# Surrogate-model predictions for possibly hypothetical materials (not simulated directly)

## In₀.₆₂₅Al₀.₀₆₂₅Ga₀.₃₁₂₅As–Al₀.₈₇₅Ga₀.₁₂₅As₀.₂₅Sb₀.₇₅ heterointerface grown on InP(001)
ML-HSE06+SOC results
remark: this method failed a lab check
hole barrier from the first layer into the second layer: -0.31 eV